Rough figures, taken from calculations and perturbed at random.

The entry for the 2D heterostructure SrFI/MoSi₂N₄ records the approximate r2SCAN+rVV10 with HSE06 band edges conduction band offset (SrFI relative to MoSi₂N₄) as about 1.62 eV.
For the 2D heterostructure ZrSe₂/PtTeS, approximate r2SCAN+rVV10 with HSE06 band edges gives the conduction band offset (ZrSe₂ relative to PtTeS) as about 0.21 eV.
Approximate r2SCAN+rVV10 with HSE06 band edges conduction band offset (SnSe₂ relative to GeH) for the 2D heterostructure SnSe₂/GeH (remark: unreliable, as it has next to no gap): about -1.92 eV.
The table lists the approximate r2SCAN+rVV10 with HSE06 band edges conduction band offset (SnSe₂ relative to Mo₀.₅W₀.₅Te₂) for the 2D heterostructure SnSe₂/W₀.₅Mo₀.₅Te₂ (remark: unreliable, as it has next to no gap) as -1.17 eV.
The approximate r2SCAN+rVV10 with HSE06 band edges data give the conduction band offset (BN relative to In₂Se₃-tet) for the 2D heterostructure BN/In2Se3-tet as 3.23 eV.
